Rough figures, taken from calculations and perturbed at random.

For phosphorus occupying the nitrogen site at the boundary between the AlN layer and the underlying GaN(0001) (0.71×10¹⁴/cm²), approximate r2SCAN meta-GGA gives the change in the band offsets of AlN relative to GaN as about -0.1 eV.
For the HfO2/crystalline Al interface, with 2 O/nm² at the interface (remark: a learned potential made the glass), the work of separation W_sep without relaxation at the approximate r2SCAN meta-GGA level of theory is about 2.8 J m⁻².
In this work, the binding energy (N_O^{1-} + H_i^{1-} ⇌ (N_O-H_i)^{2-}, isolated defects minus complex) for N substituting for O paired with a H interstitial in polar orthorhombic HfO2 (Pca21) at the approximate PBE0 level is about 0.1 eV.
Note on Sn substituting for In paired with the In vacancy in bixbyite In2O3: binding energy (Sn_In^{1+} + V_In^{3-} ⇌ (Sn_In-V_In)^{2-}, isolated defects minus complex) with approximate HSE06 hybrid DFT is 1.15 eV.
In this work, the VBO (Zn0.8125Mg0.1875Se − Zn0.1875Mg0.8125S0.75Se0.25) for Zn0.8125Mg0.1875Se/Zn0.1875Mg0.8125S0.75Se0.25 on GaAs(001) at the approximate HSE06 with spin–orbit coupling level is about 0.74 eV.
Result for antiperovskite Ti3AlN(111) on trigonal HfSe2(0001) (remark: this method failed a lab check: a barrier's change between two metals on one substrate), approximate r2SCAN+rVV10 with HSE06 band edges level, barrier height ΦBn: 0.44 eV.
According to approximate r2SCAN meta-GGA, the E_seg at the most stable site for Cu alloyed with Ge (T = 750 K) equals about -0.5 eV.
The approximate HSE06 hybrid DFT prediction for the binding energy (neutral pair from neutral constituents, isolated defects minus complex) of substitutional S paired with substitutional Sn in diamond-cubic Ge is about -0.31 eV.
The energy of the highest saddle point for an impurity jump obtained with approximate r2SCAN meta-GGA for the B–vacancy pair moving on the In sublattice in In2O3 (Ia-3, bixbyite, q = -3) is 2.17 eV.
Density functional theory with approximate r2SCAN+rVV10 with HSE06 band edges puts the VBO (InN − LiAlGe) for hexagonal InN(11-20) on a half-Heusler LiAlGe(110) substrate at about -1.46 eV.
Based on approximate r2SCAN meta-GGA, the Em (3D, upper bound) for As_i migration in CaF2 (Fm-3m, fluorite-type, q = -1) is estimated at about 0.6 eV.
The approximate HSE06 hybrid DFT value of the acceptor level (0/1-) above Ev for Au on Si's site next to N on Si's site in diamond cubic Si (Fd-3m) is 0.9 eV.
The entry for F on O's site next to Si on Hf's site in HfZrO4 (Pc, an ordered alloy) (remark: some electrons of F_O–Si_Hf(-2) may be the host's own; some electrons of F_O–Si_Hf(-3) may be the host's own) records the approximate HSE06 hybrid DFT triple acceptor level (2-/3-) above Ev as about 5.37 eV.
Here the E_f^vac for the Ti–vacancy pair moving on the Cu sublattice in Cu (Fm-3m, fcc) is given by approximate r2SCAN meta-GGA as about 1.37 eV.
Modelling Al0.4375Ga0.5625N/In0.125Al0.375Ga0.5N on GaN(0001) with approximate HSE06 with spin–orbit coupling, one finds that the CBO (In0.125Al0.375Ga0.5N − Al0.4375Ga0.5625N) is about -0.46 eV.
